Rb2KCoF6 in C2/m | ML-HSE06 | electronic permittivity 2.15
YZn2GaTe4 in I-42m, tetragonal | ML-r2SCAN | electronic permittivity by r2SCAN 9.9
Lu2S3O12 in Pbcn, orthorhombic | ML-r2SCAN | electronic permittivity 2.40
In4SnTe5O5 in P1 | ML-r²SCAN and r²SCAN+rVV10 | electronic permittivity 9.7
PdH6C4O4 in P21/m, monoclinic | ML-HSE06 | electronic permittivity 2.71
MnGe(PrO3)2 in R-3, rhombohedral | ML-HSE06 | electronic permittivity 4.33
Rb8Na3ZrGa3Bi6As2 in Ibam | ML-r²SCAN and r²SCAN+rVV10 | electronic permittivity 8.02
Cs4CuBiICl7 in C2/c, monoclinic | ML-HSE06 | electronic permittivity 3.13